Estimates for ideal, clean interfaces

{"compound": "MnPd(101) (P4/mmm)/MgSiN₂(100) (Pna2₁)", "method": "ML-estimated r²SCAN+rVV10", "remark": "this method failed a lab check: work of separation", "interface separation energy [J m-2]": 2.13}
{"compound": "NiSb(0001) (P6₃/mmc)/MgAl₂C₂(0001) (P3̄m1)", "method": "ML-estimated r²SCAN+rVV10", "remark": "this method failed a lab check: work of separation", "interface separation energy [J m-2]": 2.73}
{"compound": "P4/mmm FeNi(100) on Fm-3m TiN(100)", "method": "ML-estimated r²SCAN+rVV10", "interface separation energy [J m-2]": 2.28}
{"compound": "Ta(110)/Y₂Si₂O₇(111) stack", "method": "ML-estimated r²SCAN+rVV10", "remark": "this method failed a lab check: a work of adhesion's change between two substrates", "work of interfacial separation per unit area [J m-2]": 1.44}
{"compound": "Pd₁₃Te₃(100) (Fd3̄m)/NaI(100) (Fm3̄m)", "method": "ML-estimated r²SCAN+rVV10", "remark": "this method failed a lab check: work of separation", "interface separation energy [J m-2]": 0.73}
{"compound": "W₅Si₃(110) (I4/mcm)/AlAsO₄(011̄2) (P3₁21)", "method": "ML-estimated r²SCAN+rVV10", "remark": "this method failed a lab check: work of separation", "interface separation energy [J m-2]": 2.4}
{"compound": "Pd₂B(101) (Pnnm)/MoC(101̄0) (P6̄m2)", "method": "ML-estimated r²SCAN+rVV10", "interface separation energy [J m-2]": 3.4}
{"compound": "Pt₂Si₃(0001) (P6₃/mmc)/Nb₃Te(111) (Pm3̄n)", "method": "ML-estimated r²SCAN+rVV10", "interface separation energy [J m-2]": 4.33}